Task: estimate the ML-HSE06 result for substitutional Cl on the Ga site in GaAlBN3 (Cc, no. 9) (remark: further charges may be stable).
Answer: (0/-) acceptor level above the valence band 2.78 eV

Q: What does an ML model of a dielectric-dependent hybrid with spin–orbit coupling give for the SrZr0.25Ge0.75O3–KNbO3 heterointerface, strained to SrTiO3 (001) (remark: this method failed a lab check)?
A: The valence band step from the second layer to the first layer is 0.02 eV.

Task: estimate the ML-HSE06 with spin–orbit coupling result for the InAlAs (In content 87.5%)–In0.8125Al0.1875As0.75Sb0.25 heterointerface, strained to GaSb (001) (remark: this method failed a lab check).
Answer: valence band step from the second layer to the first layer -0.17 eV

Q: What does ML-r2SCAN give for Co3Ir3N2O6 (P2_1, no. 4)?
A: The static k value is 14.8.

Q: What does ML-r²SCAN with HSE06 band edges give for substitutional Sb on the Si site in Y2SiO5 (C2/c, no. 15) (at the chemical potential limit most favorable to the defect) (remark: further charges may be stable)?
A: The formation energy with the Fermi level at midgap is 1.83 eV.

Task: estimate the ML-r2SCAN result for NiPb2Ge6 (P-3m1, no. 164).
Answer: predicted energy gap 0.00 eV

Task: estimate the ML-r2SCAN result for Tc8RhGe (Amm2, no. 38).
Answer: predicted energy gap 0.00 eV

Q: What does ML-r²SCAN+rVV10 with HSE06 band edges give for monolayer HfSe2/Cu(110) (remark: this method failed a lab check)?
A: The n-SBH is 0.18 eV.

Q: What does ML-r2SCAN give for VZn in contact with amorphous HfO2 (remark: a learned potential made the glass)?
A: The ideal work of separation with unrelaxed surfaces is 1.48 J/m2.

Q: What does ML-DD-RSH-CAM give for Tl on the Se site in Tl3SbSe3 (P2_13, no. 198) (remark: further charges may be stable)?
A: The (0/-) acceptor level above the valence band is 1.20 eV.

Task: estimate the ML-r2SCAN result for K3GdAs2 (P-3m1).
Answer: shear modulus G 13.1 GPa

Q: What does ML-r2SCAN give for RaCa2SiO5 (P2, no. 3)?
A: The electronic part of the relative permittivity at the r²SCAN level is 3.33.